Fm-3m NaCl (100) on Cmc21 BaZnF4 (010) by ML-r2SCAN+rVV10 with HSE06 band edges → VBO (film relative to the substrate) 1.75 eV
I-43d Bi4Ge3O12 (110) on R-3m Cs2O (10-14), lattice match 2 by ML-r2SCAN+rVV10 with HSE06 band edges → VBO (film relative to the substrate) -2.25 eV
Fm-3m SnTe (100) on F-43m NbRuSb (100) by ML-r2SCAN+rVV10 with HSE06 band edges → VBO (film relative to the substrate) 0.77 eV
P212121 As2O5(100) on Fm-3m SrF2(110), fit 2 by ML-r2SCAN+rVV10 with HSE06 band edges → VBO (film relative to the substrate) 0.05 eV
R-3c Ba3W2O9 (11-23) on R-3m RbDyO2 (0001) by ML-r2SCAN+rVV10 with HSE06 band edges (remark: 4f levels left out) → VBO (film relative to the substrate) -3.82 eV
Fm-3m HfO2 (110) on P-4m2 AlInP2 (112) [zincblende (110)] by ML-r2SCAN+rVV10 with HSE06 band edges → VBO (film relative to the substrate) -2.99 eV
Ibam SiSe2 (100) on P-3m1 CaMg2As2 (0001), lattice match 2 by ML-r2SCAN+rVV10 with HSE06 band edges → VBO (film relative to the substrate) -2.46 eV
P-43m Cu3NbS4 (110) on P21/c SrBiO3 (010) by ML-r2SCAN+rVV10 with HSE06 band edges → VBO (film relative to the substrate) -0.08 eV
P-4m2 InGaSb2 (100) [zincblende (110)] on Im-3 IrSb3 (110) by ML-r2SCAN+rVV10 with HSE06 band edges → VBO (film relative to the substrate) -0.26 eV
P63/mmc Na3As (0001) on P63/mmc MoTe2 (0001) by ML-r2SCAN+rVV10 with HSE06 band edges → VBO (film relative to the substrate) 0.78 eV
R-3m KNdS2 (0001) on F-43m GaAs (110), lattice match 3 by ML-r2SCAN+rVV10 with HSE06 band edges (remark: 4f levels left out) → VBO (film relative to the substrate) 0.95 eV
Fd-3m ZnFe2O4 (110) on P4/nmm SnO (001) by ML-r2SCAN+rVV10 with HSE06 band edges → VBO (film relative to the substrate) -1.79 eV
Fd-3m Ge (100) on R-3m Ca2PI (10-14) by ML-r2SCAN+rVV10 with HSE06 band edges → VBO (film relative to the substrate) 1.35 eV
Pnnm RuP2 (010) on I-42d AgAlSe2 (101) by ML-r2SCAN+rVV10 with HSE06 band edges → VBO (film relative to the substrate) 0.15 eV
Pm-3m CsBr (110) on R3m InSe (0001) by ML-r2SCAN+rVV10 with HSE06 band edges → VBO (film relative to the substrate) -0.62 eV
Pnma SrIn2O4(100) on C2/c Nb2O5(100) by ML-r2SCAN+rVV10 with HSE06 band edges → VBO (film relative to the substrate) 0.14 eV
Pmn21 Ag3PSe4 (010) on P42/mnm SnO2 (101), lattice match 3 by ML-r2SCAN+rVV10 with HSE06 band edges → VBO (film relative to the substrate) 2.33 eV
Fm-3m NaBr (100) on F-43m BAs (110), lattice match 2 by ML-r2SCAN+rVV10 with HSE06 band edges → VBO (film relative to the substrate) -1.87 eV
P63mc CdS (11-20) on F-43m YNiSb (110) by ML-r2SCAN+rVV10 with HSE06 band edges → VBO (film relative to the substrate) -1.89 eV
Fm-3m NaI (110) on Ibam SiS2 (010), lattice match 3 by ML-r2SCAN+rVV10 with HSE06 band edges → VBO (film relative to the substrate) 0.96 eV
I-42m Cu2ZnSiTe4 (110) on Fd-3m ZnGa2O4 (100), lattice match 2 by ML-r2SCAN+rVV10 with HSE06 band edges → VBO (film relative to the substrate) 3.60 eV
Fm-3m CaS (100) on Pna21 BeSiN2 (010) by ML-r2SCAN+rVV10 with HSE06 band edges → VBO (film relative to the substrate) 0.66 eV
F-43m CuCl(110) on I-42d CuInTe2(110) by ML-r2SCAN+rVV10 with HSE06 band edges → VBO (film relative to the substrate) -0.65 eV
F-43m ZnS(110) on F-43m InP(110), fit 3 by ML-r2SCAN+rVV10 with HSE06 band edges → VBO (film relative to the substrate) -0.92 eV